Surrogate-model predictions

| Crystal | Method | Remark | Result |
|---|---|---|---|
| Ag(111)/CaTiO3(001) stack | surrogate r2SCAN+rVV10 | this method failed a lab check: a work of adhesion's change between two substrates | ideal work of separation (W_sep) 0.69 J m-2 |
| Zr2InN(0001) (P63/mmc)/Co2FeAl(110) (Fm-3m) | surrogate r2SCAN+rVV10 | - | separation work 4.45 J m-2 |
| Y(0001)/rutile-type TiO2(110) stack | surrogate r2SCAN+rVV10 | this method failed a lab check: a work of adhesion's change between two substrates | ideal work of separation (W_sep) 3.65 J m-2 |
| Fd-3m HfMo2(110) on Fm-3m YB12(110) | surrogate r2SCAN+rVV10 | - | separation work 6.14 J m-2 |
| Bi(0001)/Ta3N5(110) stack | surrogate r2SCAN+rVV10 | this method failed its lab check | ideal work of separation (W_sep) 0.57 J m-2 |
| In(101) on NbO(110) (niobium monoxide structure) | surrogate r2SCAN+rVV10 | this method has passed no lab check, and failed one on pairs that react | ideal work of separation (W_sep) 2.15 J m-2 |
| Fm-3m Li2Te(111) on I-42d CaGeN2(001) | surrogate r2SCAN+rVV10 | - | separation work 0.82 J m-2 |
| TaRu(110) (P4/mmm)/NaMgAs(001) (P4/nmm) | surrogate r2SCAN+rVV10 | this method failed a lab check: work of separation | separation work 1.2 J m-2 |
| Ta(111) (Im-3m)/ZnAl2O4(100) (Fd-3m) | surrogate r2SCAN+rVV10 | this method failed a lab check: work of separation | separation work 3.52 J m-2 |
| HfTe5(010) (Cmcm)/Gd2BiO2(101) (I4/mmm) | surrogate r2SCAN+rVV10 | - | separation work 1.01 J m-2 |
| ZnSb(010) (Pbca)/Ge(100) (Fd-3m) | surrogate r2SCAN+rVV10 | - | separation work 1.1 J m-2 |
| Ti2N(110) (P42/mnm)/Zn2PN3(100) (Cmc21) | surrogate r2SCAN+rVV10 | this method failed a lab check: work of separation | separation work 2.99 J m-2 |
| ZrNi3(10-10) (P63/mmc)/FePt(001) (P4/mmm) | surrogate r2SCAN+rVV10 | - | separation work 4.65 J m-2 |
| Fm-3m HfC(100) on P-3m1 Mg3Sb2(0001) | surrogate r2SCAN+rVV10 | this method failed a lab check: work of separation | separation work 1.08 J m-2 |
| NbAs(101) (I41md)/Ti2AlN(0001) (P63/mmc) | surrogate r2SCAN+rVV10 | - | separation work 3.9 J m-2 |
| SrSi6N8(100) (Imm2)/CaO(100) (Fm-3m) | surrogate r2SCAN+rVV10 | - | separation work 1.5 J m-2 |
| TaO2(100) (P42/mnm)/GeTe(100) (Fm-3m) | surrogate r2SCAN+rVV10 | this method failed a lab check: work of separation | separation work 0.3 J m-2 |
| CaTi2O4(010) (Cmcm)/BaPd(111) (Cmcm) | surrogate r2SCAN+rVV10 | - | separation work 1.48 J m-2 |
| Zn(0001) (P63/mmc)/K3Sb(0001) (P63/mmc) | surrogate r2SCAN+rVV10 | this method failed a lab check: work of separation | separation work 0.6 J m-2 |
| Zn(0001) (P63/mmc)/TiSi2(001) (Fddd) | surrogate r2SCAN+rVV10 | - | separation work 1.91 J m-2 |
| YGe(010) (Cmcm)/AuZn(111) (Pm-3m) | surrogate r2SCAN+rVV10 | - | separation work 2.39 J m-2 |
| Cd(0001) on HfO2(111) (baddeleyite structure) | surrogate r2SCAN+rVV10 | this method failed a lab check: a work of adhesion's change between two substrates | ideal work of separation (W_sep) 0.48 J m-2 |
| ZrW2(100) (Fd-3m)/Cs2TeBr6(100) (Fm-3m) | surrogate r2SCAN+rVV10 | this method failed a lab check: work of separation | separation work 0.68 J m-2 |
| CuPd(110)/LiTaO3(11−20) stack | surrogate r2SCAN+rVV10 | this method failed a lab check: a work of adhesion's change between two substrates | ideal work of separation (W_sep) 1 J m-2 |
| Nb5Ge3(110) (I4/mcm)/LaNbO4(010) (C2/c) | surrogate r2SCAN+rVV10 | this method failed a lab check: work of separation | separation work 1.42 J m-2 |
| ScSe(100) (Fm-3m)/Bi2S3(100) (Pnma) | surrogate r2SCAN+rVV10 | this method failed a lab check: work of separation | separation work 1.01 J m-2 |
| Nb2C(100) (Pnma)/SnSe(010) (Cmcm) | surrogate r2SCAN+rVV10 | this method failed a lab check: work of separation | separation work 2.17 J m-2 |
| BaSiO3(001) (P212121)/SrGa4O7(100) (C2/c) | surrogate r2SCAN+rVV10 | - | separation work 1.69 J m-2 |
| LaLuO3(100) (Pnma)/BiInO3(010) (Pna21) | surrogate r2SCAN+rVV10 | - | separation work 2.27 J m-2 |
| Ti2O(10-10) (P-3m1)/ErMg(100) (Pm-3m) | surrogate r2SCAN+rVV10 | - | separation work 3.06 J m-2 |
| CoSi(100) (P213)/TaRuSb(100) (F-43m) | surrogate r2SCAN+rVV10 | this method failed a lab check: work of separation | separation work 3.01 J m-2 |
| Fddd TiSi2(010) on P6/mmm TaB2(10-11) | surrogate r2SCAN+rVV10 | - | separation work 2.67 J m-2 |